Surrogate-model predictions

* P4/mmm Ba2Nb5O9(001) on Pm-3m ScAl3(111): ML-r2SCAN+rVV10 work of separation per unit area 1.4 J m⁻²
* cubic TaC (100)/trigonal Zr5Te6 (11-20): ML-r2SCAN+rVV10 work of separation per unit area 1.7 J m⁻²
* orthorhombic RuB2 (100)/cubic LaMg (111): ML-r2SCAN+rVV10 work of separation per unit area 3.1 J m⁻²
* cubic LuS (100)/rhombohedral KErS2 (10-11): ML-r2SCAN+rVV10 (remark: this method failed a lab check: work of separation) work of separation per unit area 0.8 J m⁻²
* R-3m PdCoO2(01-12) on R32 Ni3S2(10-11): ML-r2SCAN+rVV10 work of separation per unit area 1.3 J m⁻²
* Fm-3m Co2MnGa(100) on P-4m2 HgCdTe2(001) [zincblende (100)]: ML-r2SCAN+rVV10 (remark: this method failed a lab check: work of separation) work of separation per unit area 1.8 J m⁻²
* Pnma YCrO3(110) on P63/mmc CaIn2P2(0001): ML-r2SCAN+rVV10 work of separation per unit area 1.2 J m⁻²
* trigonal GaPO4 (10-12)/monoclinic MgWO4 (010): ML-r2SCAN+rVV10 work of separation per unit area 1.1 J m⁻²
* L12 HfIr3 (100)/tetragonal Ba4Sb2O (001): ML-r2SCAN+rVV10 (remark: this method failed a lab check: work of separation) work of separation per unit area 2 J m⁻²
* orthorhombic CrB (010)/cubic InP (100): ML-r2SCAN+rVV10 (remark: this method failed a lab check: work of separation) work of separation per unit area 3.3 J m⁻²
* tetragonal AgAlSe2 (101)/cubic TiNiSn (110): ML-r2SCAN+rVV10 work of separation per unit area 1.6 J m⁻²
* monoclinic Pt6Si5 (001)/fcc Ag (100): ML-r2SCAN+rVV10 work of separation per unit area 2.3 J m⁻²
* P6/mmm YCu5(10-10) on P4/mmm Ca3BN3(110): ML-r2SCAN+rVV10 (remark: this method failed a lab check: work of separation) work of separation per unit area 1.8 J m⁻²
* antifluorite Na2O (110)/orthorhombic BaTiO3 (100): ML-r2SCAN+rVV10 work of separation per unit area 1.7 J m⁻²
* rhombohedral LiPb (11-20)/rock-salt LiF (100): ML-r2SCAN+rVV10 (remark: this method failed a lab check: work of separation) work of separation per unit area 0.4 J m⁻²
* tetragonal Nb5Te4 (110)/fcc Al (110): ML-r2SCAN+rVV10 work of separation per unit area 0.8 J m⁻²
* I4/mmm TiAl3(101) on Fm-3m YH2(111): ML-r2SCAN+rVV10 work of separation per unit area 1.9 J m⁻²
* Ga (010) bonded to polar orthorhombic hafnia-structured ZrO2 (100): ML-r2SCAN+rVV10 (remark: this method failed a lab check: a work of adhesion's change between two substrates) interface separation energy 0.9 J m⁻²
* L10 MnPt (101)/MoSi2-type TaNi2 (001): ML-r2SCAN+rVV10 work of separation per unit area 3.9 J m⁻²
* hexagonal Pd2Ge (10-10)/tetragonal CuGaSe2 (110): ML-r2SCAN+rVV10 (remark: this method failed a lab check: work of separation) work of separation per unit area 1.3 J m⁻²
* Sn(100) on Ta2O5(111) (B-type pentoxide structure): ML-r2SCAN+rVV10 (remark: this method failed a lab check: a work of adhesion's change between two substrates) interface separation energy 0.5 J m⁻²
* cubic SiC2N4 (100)/cubic NaF (100): ML-r2SCAN+rVV10 work of separation per unit area 0.2 J m⁻²
* cubic HfB12 (100)/tetragonal ZrS (001): ML-r2SCAN+rVV10 work of separation per unit area 2.6 J m⁻²
* Zn (0001) bonded to tetragonal zirconia-structured HfO2 (101): ML-r2SCAN+rVV10 (remark: this method failed a lab check: a work of adhesion's change between two substrates) interface separation energy 0.5 J m⁻²